Surrogate-model predictions

1. Zr (0001)/MoSi2 (101) (molybdenum disilicide structure) interface: surrogate r2SCAN+rVV10 (remark: this method has passed no lab check, and failed one on pairs that react) work of separation 4.16 J m-2
2. P63/mmc Pt2B(0001) on Imma BaPbO3(110): surrogate r2SCAN+rVV10 (remark: this method failed a lab check: work of separation) work of separation 1.85 J m-2
3. YGa2 (0001) deposited on PtSe2 (0001): surrogate r2SCAN+rVV10 work of separation 2.03 J m-2
4. Nb3Au (100) deposited on MgIn2S4 (100): surrogate r2SCAN+rVV10 (remark: this method failed a lab check: work of separation) work of separation 2.87 J m-2
5. LaRh2 (100) deposited on BiOCl (001): surrogate r2SCAN+rVV10 (remark: this method failed a lab check: work of separation) work of separation 0.94 J m-2
6. AlAs (110) deposited on Cu2GeSe3 (010): surrogate r2SCAN+rVV10 work of separation 1.6 J m-2
7. NiSb (0001) deposited on Nb4O5 (101): surrogate r2SCAN+rVV10 work of separation 2.62 J m-2
8. Cu15Si4 (100) deposited on ThGe (100): surrogate r2SCAN+rVV10 work of separation 2.31 J m-2
9. I4/mmm Pt2Si(101) on C2/m As2Te3(001): surrogate r2SCAN+rVV10 (remark: this method failed a lab check: work of separation) work of separation 1.15 J m-2
10. ZnSe (110) deposited on DyNiSb (110): surrogate r2SCAN+rVV10 work of separation 1.03 J m-2
11. Tl (0001)/BaO-terminated BaZrO3 (001) (cubic perovskite structure) interface: surrogate r2SCAN+rVV10 (remark: this method failed a lab check: a work of adhesion's change between two substrates) work of separation 0.56 J m-2
12. La (001)/Ni2B (112) (CuAl2 structure) interface: surrogate r2SCAN+rVV10 (remark: this method has passed no lab check, and failed one on pairs that react) work of separation 3.76 J m-2
13. cubic CdSe (100) deposited on NaBr (100): surrogate r2SCAN+rVV10 work of separation 0.44 J m-2
14. NbTe2 (20-1) deposited on Ba3MgNb2O9 (0001): surrogate r2SCAN+rVV10 (remark: this method failed a lab check: work of separation) work of separation 0.55 J m-2
15. Pm-3n V3Si(111) on P-3m1 PtSe2(0001): surrogate r2SCAN+rVV10 work of separation 2.72 J m-2
16. P-6m2 WN(10-10) on Fd-3m LaPt2(111): surrogate r2SCAN+rVV10 work of separation 2.29 J m-2